Surrogate-model predictions for possibly hypothetical materials (not calculations):

Q: What does ML-r2SCAN give for the (104) surface of Ni2LaBa (Amm2)?
A: The WF is 2.37 eV.

Task: estimate the ML-r2SCAN+rVV10 with HSE06 band edges result for P63/mmc technetium(10-11) deposited on P-3m1 calcium magnesium nitride (0001) (remark: this method failed a lab check).
Answer: n-type Schottky barrier height 1.84 eV

Q: What does ML-r2SCAN with HSE06 band edges give for S on the F site in PdRb2F6 (Fm-3m) (remark: further charges may be stable)?
A: The acceptor ionization energy (1-/0) is 4.40 eV.

Task: estimate the ML-r2SCAN result for RbH2PO3S (Cm).
Answer: hole mass 7.6 m0